Estimates, from a fitted model

Columns: ML-estimated static permittivity; ML-estimated band gap energy [eV]; ML-estimated coefficient of thermal conductivity [W/(m K)]
Ge0.25Zr0.25Hf0.25Sn0.175Ti0.075O2: 21.8, 4.01, 3.1
cesium dibromoiodide: 6.5, 2.47, 0.41
Ba2InNbMo0.016Cr0.004O6.06: 31.1, 3.45, 3.7
As1 O6 Sr2 Yb1: 16.9, 3.70, 3.7
aluminum monoselenide: 8.4, 2.32, 14
GeC: 10.1, 2.58, 536
Mn2TeO4 (Pnma): 12.4, 3.28, 1.7
Cr4 O18 P3 Sm3: 11.8, 3.14, 3.1
Lu4 Mo2 O11: 16.3, 2.67, 2.9
KMgAs3O9: 7.4, 4.96, 2.7
O6 Ta1 Ti1 Tm1: 26.2, 3.60, 2.3
Ti0.05Si0.2Zr0.25Hf0.25Sn0.25O2: 16.7, 4.32, 3.8
NaTa0.8Sb0.2O3: 47.3, 3.94, 1.7
Ce3 O21 Tb2 V3 Yb3: 14.8, 3.05, 2.7
LiSrTa2S6(SH): 27.8, 1.60, 0.9
GaP0.3Sb0.7 (F-43m, cubic): 14.8, 0.99, 9